Estimates, from a fitted model

# ML-estimated band gap [eV]; ML-estimated melting point T_m [K]
CdPO$_{3}$ | 4.66, 1329
NdGaSe3 | 1.71, 1325
Sn$_{0.93}$In$_{0.07}$S (tin indium sulfide) | 1.08, 1010
BaO$_{4}$PRb | 7.12, 1531
Bi$_{2}$Sr$_{3}$S$_{6}$ (bismuth strontium sulfide) | 1.29, 1424
LiAlGe$_{1.2}$Si$_{0.8}$O$_{6}$ | 6.68, 1589
orthorhombic CsCuZr$_{0.9}$P$_{0.1}$S$_{3}$ (Cmcm, no. 63) | 1.48, 1347
RbGdSiS$_{4}$ | 3.79, 1383
N$_{0.03}$C$_{0.97}$ | 2.63, 1968
In6SnSe10 | 1.59, 1098
CsAl7S11 | 3.80, 1402
Li2BeOs(SiN)6 | 3.44, 1763
Tl$_{2}$NiSe$_{8}$ (thallium nickel selenide) | 1.05, 696
Hg$_{7.5}$As$_{4}$Cl$_{5.2}$F$_{0.8}$ | 1.78, 577
Al0.9Ga0.1N | 5.67, 2468
Al$_{0.96}$In$_{0.04}$P (aluminum indium phosphide) | 2.48, 2181
Cs3Rb3Ta4O13 | 4.23, 1386
tetragonal Ba$_{2}$CoAg$_{2}$(SeS)$_{2}$ (I4/mmm, no. 139) | 1.43, 1406
CoPtPbF$_{8}$ (cobalt platinum lead fluoride) | 2.82, 852
In$_{2}$FeSe$_{0.3}$S$_{3.7}$ | 1.36, 1336
NaGeSbTe4 | 0.77, 728
SrP$_{3.8}$As$_{0.2}$ | 1.53, 1154
Bi$_{0.4}$O$_{2}$SeY$_{1.6}$ | 1.81, 1883
triclinic Ta$_{3}$Bi$_{2}$Se$_{9}$ (tantalum bismuth selenide) (P$\bar{1}$, no. 2) | 0.44, 1347